ML estimates for materials that may not exist (not first-principles results)

Crystal  Symmetry  System  Theory  Result
MgNiGa2  P21/c  interstitial Mg (Mg_{i}) diffusion, path: the easiest  ML-HSE06 on a learned potential's paths  barrier height for migration 0.31 eV
Sr2PdGeN4  P1  -  ML-hybrid DFT (HSE06)  high-frequency dielectric constant 6.35
ScPdK  P-62m  -  ML-DFT (r2SCAN)  heat of formation -0.30 eV atom⁻¹
C22H28CoN2O10  P-1  -  ML-hybrid DFT (HSE06)  high-frequency dielectric constant 2.75
Sr6Ca3Y3In11S28  P4/nmm  -  ML-DFT (r2SCAN)  bulk elastic modulus 59 GPa
PbHfO4  P2/c  -  ML-r2SCAN+rVV10, averaged at 300 K  avg. mh* 2.53 mₑ
TiFeOsSi(211)  F-43m  -  ML-DFT (r2SCAN)  specific surface energy 3.12 J/m²
Ba12TiO8(O2)6  P4/nmm  -  ML-DFT (r2SCAN)  effective mass of electrons 0.98 mₑ